{"compound": "P212121 BaGeO3(001) on Cmcm BaZnOS(001)", "method": "ML-r2SCAN+rVV10 with HSE06 band edges", "valence offset (film less substrate) [eV]": -2.57}